# A fitted model's guesses for known or invented materials

orthorhombic Ag2BaSnS4(001)/tetragonal SnS2(101) stack; ML-r2SCAN+rVV10 with HSE06 band edges; Ev(Ag2BaSnS4) - Ev(SnS2) 1.54 eV
tetragonal BaSe3(001)/monoclinic Y2MoO6(010) stack, fit 2; ML-r2SCAN+rVV10 with HSE06 band edges; Ev(BaSe3) - Ev(Y2MoO6) 1.75 eV
Fm-3m CsF(100) on P63/mmc CuAlO2(10-10); ML-r2SCAN+rVV10 with HSE06 band edges; Ev(CsF) - Ev(CuAlO2) -2.60 eV
Ia-3 AgSbF6(110) on R3m MoS2(0001); ML-r2SCAN+rVV10 with HSE06 band edges; Ev(AgSbF6) - Ev(MoS2) -2.40 eV
cubic Li2S(111)/rhombohedral Bi2Se3(0001) stack; ML-r2SCAN+rVV10 with HSE06 band edges; Ev(Li2S) - Ev(Bi2Se3) 0.32 eV
cubic Cu3NbS4(110)/cubic PbTe(100) stack; ML-r2SCAN+rVV10 with HSE06 band edges; Ev(Cu3NbS4) - Ev(PbTe) -0.66 eV
cubic TiPtGe(110)/cubic SrS(100) stack, fit 2; ML-r2SCAN+rVV10 with HSE06 band edges; Ev(TiPtGe) - Ev(SrS) 2.24 eV
zircon-type ZrSiO4(100)/cubic InP(110) stack; ML-r2SCAN+rVV10 with HSE06 band edges; Ev(ZrSiO4) - Ev(InP) -3.45 eV